Estimates from a network trained on simulations for known or invented materials (not simulated directly)

* amorphous In59Ga34Sn7 oxide: ML-r2SCAN+rVV10 (remark: a learned potential made the glass) Young's modulus of elasticity 113 GPa
* Be2GeSnP4 (I-4), Cr on Sn's site: ML-hybrid DFT (HSE06) (remark: further charges may be stable) transition level ε(0/+) measured from the VBM 0.01 eV